# Approximate values from a learned model for materials that may not exist (not calculations)

crystal	space group	case	theory	remark	result
Co2YZn3	P6/mmm	-	ML-PBEsol	-	compression modulus 123 GPa
CaNiF6	R-3	-	ML-r2SCAN+U	-	predicted band gap Eg 2.66 eV
ErFe4B	P6/mmm	-	ML-PBEsol	-	electron-phonon resistivity at 300 K 30.6 μΩ·cm
crystalline HfTiC2/a-ZrO2 stack	-	-	ML-r²SCAN	a learned potential made the glass; this method failed a lab check	Φm,eff 4.59 eV
bilayer MoCdTeO6	-	-	ML-r2SCAN+rVV10	this method failed a lab check	work of separation 0.552 J m⁻²
elemental tin	I4_1/amd	isolated Pt solute atom	ML-r²SCAN	-	dissolution energy from the elemental solute -0.53 eV
Be5O2S2Se	Pnnm	Se-on-Be antisite defect	ML-r2SCAN+rVV10 with HSE06 band edges	further charges may be stable	charge-state transition level (0/-1) referenced to the VBM 2.47 eV
BCa7Nb4Sc14Si15	I4/mmm	-	ML-r²SCAN	-	predicted band gap Eg 0.00 eV
lanthanum dititanate(111) slab	C2/m	from the bulk band edges	ML-HSE06	-	valence band maximum below the vacuum level 6.93 eV
Zn5Zr	Cmmm	-	ML-r²SCAN	-	shear elastic modulus 52 GPa
amorphous SiO2/HfO2 with an oxide layer of 75% Ba and 25% V	-	-	ML-r²SCAN	a learned potential made the glass; this method failed a lab check; the HfO2 is largely crystalline	threshold voltage shift -1.138 V
AgHg3SiZn3(201) slab	Cmmm	-	ML-r²SCAN	-	electron work function 4.28 eV
Cu2P2Zr	P-3m1	neutral P-site vacancy, μ_P at the P-rich limit	ML-r²SCAN	-	E_f 2.75 eV
Cd2O4Se	C2/c	-	ML-r2SCAN+rVV10	-	valence-band hole effective mass 1.85 m0
Ti3Be on amorphous ZrO2	-	-	ML-r²SCAN	a learned potential made the glass; this method failed a lab check	Φm,eff 3.76 eV
Cs2HIS	P-1	-	ML-HSE06	-	predicted band gap Eg 4.56 eV